Formula & Method & Interface energy [J/m²] \\
\hline
ScIr on 6H-SiC(0001) & ML-r²SCAN & 1.7 \\